Compound, Space group, System, Functional, Remark, Result
ZrW₂(110)/rhombohedral barium titanate (112̄0) stack, -, -, ML-r2SCAN+rVV10, this method failed a lab check, ideal work of separation 2.49 J m-2
Sr₀.₅Pb₀.₅Hf₀.₂₅Ge₀.₇₅O₃/YIn₀.₂₅Al₀.₇₅O₃ heterostructure (substrate: Sr₀.₅Pb₀.₅Hf₀.₂₅Ge₀.₇₅O₃(001)), -, -, an ML model of a dielectric-dependent hybrid + SOC, this method failed a lab check, Ec(YAl₀.₇₅In₀.₂₅O₃) - Ec(Sr₀.₅Pb₀.₅Hf₀.₂₅Ge₀.₇₅O₃) 2.49 eV
amorphous Si₀.₈₁Ti₀.₁₂Al₀.₀₇O₁.₉₆, -, -, ML-DFT-r2SCAN, a learned potential made the glass, energy of formation -2.95 eV per atom
Ga₀.₅₆₂₅Al₀.₄₃₇₅N/Al₀.₈₇₅In₀.₁₂₅N heterostructure (substrate: AlN(0001)), -, -, ML-HSE06 + SOC, this method failed a lab check, Ec(In₀.₁₂₅Al₀.₈₇₅N) - Ec(Al₀.₄₃₇₅Ga₀.₅₆₂₅N) 0.02 eV
barium metatantalate, C2/m, "(101̄)-oriented surface, from the bulk band edges", ML-DFT-r2SCAN, -, IP 7.11 eV
CsMg₄B₃N₆, P1̄, -, ML-DFT-r2SCAN, -, predicted VBM–CBM gap 2.91 eV
HoRuNi₅, P4/mmm, (112)-oriented surface, ML-RPBE, -, Ead of H using RPBE -0.71 eV
La₂BiO₂(103)/YAG(110) stack, -, -, ML-r2SCAN+rVV10, this method failed a lab check, ideal work of separation 1.79 J m-2
lanthanum(III) oxide, P6₃mc, -, ML-DFT-r2SCAN, -, ion-clamped dielectric constant (r²SCAN) 4.27
Zr₃PdIn₄, P4/mmm, (102)-oriented surface, ML-DFT-r2SCAN, -, work function Φ 4.15 eV
Mg₅Cd₂NiO₈, P4/mbm, -, ML-r2SCAN+U, -, K0 165 GPa
C₂₆H₃₆Sn₂O₁₀Mg, C2, -, ML-r2SCAN+rVV10, -, hole effective mass 11.8 m_e